According to ML-DFT-r2SCAN, Ti3Sr deposited on amorphous HfSiO4 (remark: a learned potential made the glass; this method failed a lab check) has an effective work function (EWF) of 3.61 eV.
According to ML-DFT-r2SCAN, V3Ba deposited on amorphous ZrO2, with 4.5 O/nm² at the interface (remark: a learned potential made the glass; this method failed a lab check) has an effective work function (EWF) of 3.49 eV.
At the ML-DFT-r2SCAN level, Pt3Ca deposited on amorphous HfO2 (remark: a learned potential made the glass; this method failed a lab check) shows an effective work function (EWF) of 4.04 eV.
According to ML-DFT-r2SCAN, largely disordered AlBa on amorphous ZrO2 (remark: a learned potential made the glass; this method failed a lab check) has an effective work function (EWF) of 3.52 eV.
According to ML-DFT-r2SCAN, largely disordered LuSc on amorphous Al2O3 with 4.5 O/nm² between them (remark: a learned potential made the glass; this method failed a lab check) has an effective work function (EWF) of 3.20 eV.
At the ML-DFT-r2SCAN level, Ga3Co deposited on amorphous Al2O3 (remark: a learned potential made the glass; this method failed a lab check) shows an effective work function (EWF) of 3.89 eV.
At the ML-DFT-r2SCAN level, MnPt on amorphous Al2O3 with 2 O/nm² between them (remark: a learned potential made the glass; this method failed a lab check) shows an effective work function (EWF) of 5.13 eV.
According to ML-DFT-r2SCAN, Sb3Ta deposited on amorphous HfSiO4, with 2 O/nm² at the interface (remark: a learned potential made the glass; this method failed a lab check) has an effective work function (EWF) of 4.95 eV.